# Properties predicted by machine learning

Task: estimate the ML-r2SCAN meta-GGA result for the (11-20) YPt3Ru2 surface [P6/mmm].
Answer: workfunction 4.52 eV

Q: What does ML-r2SCAN meta-GGA give for Co62B19P13Cr6 amorphous alloy (remark: a learned potential made the glass; the modulus is about 15% above a fully relaxed glass's)?
A: The Young modulus is 183 GPa.

Task: estimate the ML-r²SCAN+rVV10 with HSE06 band edges result for a Mg dopant on an Al site (MgAl) in AgCdAlTe3 [Cm] (remark: further charges may be stable).
Answer: (0/-) defect level above the top of the valence band 0.06 eV

Task: estimate the ML-HSE06 + SOC result for the Al0.5625Ga0.4375P/In0.25Ga0.75As0.375P0.625 heterojunction, (001) orientation, at the in-plane lattice constant of GaAs (remark: this method failed a lab check).
Answer: conduction band offset Ec(second layer) − Ec(first layer) 0.23 eV

Q: What does ML-DD-RSH-CAM give for the Po self-interstitial (Po_i) in PoTe15O48 [R-3] (remark: further charges may be stable)?
A: The (+/0) defect level above the top of the valence band is 3.73 eV.

Q: What does ML-r2SCAN meta-GGA give for a neutral vacant S site (VS) in La3SnAlS7 [P6_3] (under sulfur-rich conditions)?
A: The energy of formation is 3.23 eV.

Q: What does ML-r2SCAN meta-GGA give for LaCu3Ta [R-3m]?
A: The G-modulus is 36.6 GPa.

Q: What does ML-DD-RSH-CAM give for Cl on O's site in Cd3SiO5 [P4/nmm] (remark: further charges may be stable)?
A: The (+/0) defect level above the top of the valence band is 3.66 eV.

Q: What does ML-HSE06 + SOC give for the InAs0.8125Sb0.1875/In0.125Al0.875As0.375Sb0.625 heterojunction, (001) orientation, at the in-plane lattice constant of GaSb (remark: this method failed a lab check)?
A: The valence band offset Ev(first layer) − Ev(second layer) is 0.10 eV.

Q: What does ML-r2SCAN meta-GGA give for Hf6Cu3SiNi21Au6 [P3]?
A: The formation energy per atom is -0.35 eV atom⁻¹.

Task: estimate the ML model of a dielectric-dependent hybrid + SOC result for the β-Al1.25In0.25Ga0.5O3/β-Al1.5In0.5O3 heterojunction, (001) orientation, at the in-plane lattice constant of β-Al1.25In0.25Ga0.5O3 (remark: this method failed a lab check).
Answer: conduction band offset Ec(second layer) − Ec(first layer) 0.13 eV

Task: estimate the ML-r²SCAN+rVV10 result for BaLa2F8 [C2/m].
Answer: mh* 5.3 m_e

Task: estimate the ML-r²SCAN with HSE06's shift result for amorphous 54SiO2–34ZnO–12HfO2 (mol%) (remark: a learned potential made the glass; this method failed a lab check).
Answer: estimated Tauc gap 4.98 eV

Task: estimate the ML-r2SCAN meta-GGA result for H and C on each other's sites in Y(HCO2)3 [R3m] (charge: 0).
Answer: swap energy ΔE_swap for two nearby atoms 2.16 eV

Task: estimate the ML-DD-RSH-CAM result for the Sn self-interstitial (Sn_i) in Sc2Sn2O7 [Fd-3m] (remark: further charges may be stable).
Answer: (+/0) defect level above the top of the valence band 5.08 eV

Q: What does ML-r²SCAN+rVV10 give for K2PbS2 [P21/c]?
A: The electron band mass is 0.76 m_e.

Task: estimate the ML-r2SCAN meta-GGA result for In5Te6 [Pnnm].
Answer: bulk elastic modulus 27.6 GPa

Q: What does ML-r2SCAN meta-GGA give for HfO2 covered by largely disordered Cu3Zr (remark: a learned potential made the glass; this method failed a lab check)?
A: The effective work function is 3.72 eV.

Task: estimate the ML model of a learned potential result for a-Sb25Ga5Te67Se3.
Answer: dens. 5.93 g/cm^3

Q: What does ML-r²SCAN+rVV10 give for KTe2Se [Pma2]?
A: The estimated Eg is 0.00 eV.

Task: estimate the ML-r²SCAN+rVV10 result for the (10-1) surface of Na3SbS [P21].
Answer: surface energy σ 0.36 J m⁻²

Task: estimate the ML model of a dielectric-dependent hybrid + SOC result for SrZr0.75Sn0.25O3/SrSnO3 on CaZr0.5Ti0.5O3(001) (remark: this method failed a lab check).
Answer: valence band offset Ev(first layer) − Ev(second layer) 0.22 eV

Task: estimate the ML-r2SCAN meta-GGA result for the (101) Ag6InGa2 surface [P-1].
Answer: workfunction 4.32 eV

Q: What does ML-r2SCAN meta-GGA give for the (10-11) In3La2Pb3 surface [P6_3/mcm]?
A: The surface energy σ is 0.62 J m⁻².

Q: What does ML-r²SCAN+U give for Zr3SiO8 [P2_1/c]?
A: The estimated Eg is 4.49 eV.

Q: What does ML-HSE06 hybrid DFT give for PaO(LaO3) [Pmma]?
A: The estimated Eg is 4.51 eV.

Task: estimate the ML-r2SCAN meta-GGA result for Zr4PtNi5 [P4/mmm].
Answer: plasma frequency 4.15 eV

Task: estimate the ML-r2SCAN meta-GGA result for ZrBi on a ZnO (0001) substrate.
Answer: interfacial energy per unit area (γ_int) -2.68 J m⁻²

Task: estimate the ML-r²SCAN+rVV10 result for the (001) ZnAu(HPO4)(PO4)·2H2O surface [P2_1].
Answer: ionization potential 7.31 eV

Task: estimate the ML-HSE06 hybrid DFT result for the (10-12) surface of MgNiO3 [P63/mmc] (from the bulk band edges).
Answer: ionization potential 8.24 eV

Q: What does ML-r2SCAN meta-GGA give for Tl3SbO4 [P63]?
A: The high-frequency dielectric constant ε∞ is 4.66.

Task: estimate the ML-r²SCAN+D3 result for amorphous Ge44Sb7Te15S34 (remark: a learned potential made the glass).
Answer: form. energy -0.08 eV atom⁻¹